formula & symmetry & system & method & remark & result \\
\hline
AgNbO3/SrTiO3 on KTa0.25Sb0.75O3(001) & - & - & an ML model of a dielectric-dependent hybrid with spin–orbit coupling & this method failed a lab check & E_c(SrTiO₃) - E_c(AgNbO₃) 0.65 eV \\
monoclinic Ga₄FeCu₁₈Rh & Cm, No. 8 & - & ML-r²SCAN & - & ΔE_f -0.06 eV atom⁻¹ \\
Hf2ZrO6 & P42/mnm & - & ML-r²SCAN & - & ΔE_f -3.75 eV atom⁻¹ \\
P4/mmm FePd(101) on Fm-3m CaF2(110), fit 2 & - & - & ML-r²SCAN+rVV10 with HSE06 band edges & this method failed a lab check & electron barrier height 3.42 eV \\
monoclinic Rb₅KCl₆ & C2/m, No. 12 & - & ML-r²SCAN+rVV10 & - & estimated E_gap 5.63 eV \\
tetragonal ZnGeP₂(110) contacted by cubic Au(100) & - & - & ML-r²SCAN+rVV10 with HSE06 band edges & this method failed a lab check & electron barrier height 1.18 eV \\
Ac2Cu3 & Cmcm & (112) surface & ML-r²SCAN & - & work function 2.88 eV \\
Ba4SbAu & I4/mcm & - & ML-r²SCAN & - & plasma frequency 1.64 eV \\
SiGe(110) contacted by YAu & - & - & ML-r²SCAN with HSE06 band edges & this method failed a lab check & electron barrier height 0.57 eV \\
triclinic AgTiMoO₆ & P1, No. 1 & Moᵢ diffusion, ion charge: 2, path: the easiest & ML-HSE06 on a learned potential's paths & - & barrier height for migration 1.33 eV \\
orthorhombic HfW₂N₄ & Pbcn, No. 60 & - & ML-r²SCAN & - & K_0 275 GPa \\
monoclinic Gd₃ONS₂ & C2/m, No. 12 & - & ML-r²SCAN & - & shear modulus μ 46.4 GPa \\